# Surrogate-model predictions for possibly hypothetical materials (not simulated directly)

[an ML model of a dielectric-dependent hybrid+SOC] NaTaO3/K0.5Ag0.5TaO3 on KTaO3(001) (remark: this method failed a lab check): valence band offset of NaTaO3 with respect to K0.5Ag0.5TaO3 = -0.27 eV